ML-DFT-r2SCAN predicts that TaCo4Pd (F-43m) has an enthalpy of formation of -0.1 eV per atom. ML-DFT-r2SCAN gives the Hf-Ni-Pt compound HfNiPt6 (P4/mmm) an enthalpy of formation of -0.6 eV per atom. ML-DFT-r2SCAN predicts that Cu10Mn4FeGe5S20 (C2) has an enthalpy of formation of -0.6 eV per atom. ML-r2SCAN+rVV10 predicts that AuInSe2 (gold indium selenide) (P-1) has an enthalpy of formation of -0.4 eV per atom.